Machine-learning estimates, not calculations

Compound; Theory; Remark; Work of separation [J/m²]
Co₂AlSi₂ (0001) on Be (0001); ML-r2SCAN+rVV10; -; 2.66
Ca₄Sb₂O (001) on CaO₂ (001); ML-r2SCAN+rVV10; -; 0.74
Ca₃AsN (100) on Li₃Sb (110); ML-r2SCAN+rVV10; -; 0.98
F-43m AlSb(110) on P63/mmc WSe2(0001); ML-r2SCAN+rVV10; -; 0.21
Fm-3m NbN(100) on Pa-3 CuS2(100); ML-r2SCAN+rVV10; -; 1.77
LaSn₃ (100) on Li (110); ML-r2SCAN+rVV10; -; 1.55
Pm-3m YPd3(111) on P6/mmm YCu5(0001); ML-r2SCAN+rVV10; -; 3.44
interface between Ag (001) and GaN (10−10); ML-r2SCAN+rVV10; this method failed its lab check; 1.37
Pm-3m TiIr3(100) on P-62m Pd2Ge(10-10); ML-r2SCAN+rVV10; -; 4.48
interface between Al₃Sc (111) and corundum-structured Al₂O₃ (0001); ML-r2SCAN+rVV10; this method failed a lab check: a work of adhesion's change between two substrates; 1.15
interface between CuZn (110) and TiAl-ended Ti₃AlN (001); ML-r2SCAN+rVV10; this method has passed no lab check, and failed one on pairs that react; 2.79
Rh₂O₃ (001) on Xe (110); ML-r2SCAN+rVV10; -; 0.32
Pm-3m YPt3(111) on Pm-3m ThRh3(111); ML-r2SCAN+rVV10; -; 4.04
interface between Ni (111) and polar orthorhombic hafnia-structured ZrO₂ (110); ML-r2SCAN+rVV10; this method failed a lab check: a work of adhesion's change between two substrates; 1.78
Nb₂C (100) on Ti₆O (10-10); ML-r2SCAN+rVV10; -; 4.67
Ti (0001) on InN (0001)A; ML-r2SCAN+rVV10; this method failed a lab check: work of separation; 4.17